KAuS$_{2}$ (No. 127) | ML-r2SCAN+rVV10 | shear modulus: 16.6 GPa
lead hafnate/Ba$_{0.5}$Sr$_{0.5}$Hf$_{0.25}$Ti$_{0.75}$O$_{3}$ heterojunction (substrate: LaScO$_{3}$(001)) | an ML model of a dielectric-dependent hybrid + spin-orbit coupling (remark: this method failed a lab check) | conduction band step from PbHfO$_{3}$ to Ba$_{0.5}$Sr$_{0.5}$Hf$_{0.25}$Ti$_{0.75}$O$_{3}$: -0.62 eV
MgIn$_{6}$Sn (No. 123) | ML-r2SCAN meta-GGA | estimated energy gap: 0.00 eV
Ag$_{2}$CdSiSe$_{2}$S$_{2}$ (No. 5), Sr-on-Ag substitution (Sr$_{Ag}$) | ML-r2SCAN with HSE06 band edges (remark: further charges may be stable) | charge-state transition level (+/0) referenced to the VBM: 1.72 eV
CrAgRh$_{2}$ (No. 189) | ML-r2SCAN meta-GGA | shear modulus: 66 GPa
Ca$_{3}$Mn$_{8}$Cu$_{3}$O$_{24}$ (No. 71) | ML-HSE06 hybrid DFT | estimated energy gap: 0.27 eV
SrIn2N2 (R-3m), Mg on In's site | ML-r2SCAN with HSE06 band edges (remark: further charges may be stable) | charge-state transition level (0/-) referenced to the VBM: 0.06 eV
hexagonal hafnium(10$\bar{1}$1)/cubic calcium oxide (100) | ML-r2SCAN+rVV10 with HSE06 band edges (remark: this method failed a lab check) | electron injection barrier: 0.75 eV